Estimates, from a fitted model

# ML-estimated band gap E_g [eV]; ML-estimated melting point [kelvin]
BaSbCO<sub>2</sub> 2.4 1147
Yb<sub>0.2</sub>Dy<sub>0.8</sub>FeO<sub>3</sub> 2.0 1981
SrNa<sub>0.3</sub>Li<sub>0.7</sub>C<sub>3</sub>N<sub>3</sub>O<sub>3</sub> 4.8 859
TiYb<sub>4</sub>Se<sub>4</sub>O<sub>4</sub> 0.9 1728
K2Al2Bi2S3Cl8 2.6 698
MoS1.32Se0.68 1.8 1503
BaAl2Cl8 7.1 571
Tb(CuS)3 1.6 1410
Tm6FeI3O18 2.6 1585
Cu<sub>2</sub>Cd<sub>0.6</sub>Hg<sub>0.4</sub>GeSe<sub>4</sub> 0.9 1051
GeO 2.0 1023
Cu<sub>2</sub>ZnSn<sub>0.66</sub>As<sub>0.34</sub>S<sub>4</sub> 1.6 1171
Bi<sub>5</sub>RbS<sub>6</sub> 0.8 990
Ca3Ba3As4O16 (P21/c) 5.2 1720
GeS<sub>0.8</sub>Se<sub>0.2</sub> 1.5 874
Gd0.2Y0.8B66 0.9 2279